{"formula": "Co2Zn5", "sg": "C2/c", "case": "(511) surface", "xc": "ML-r2SCAN meta-GGA", "adsorption energy of F by r2SCAN [eV]": -0.80}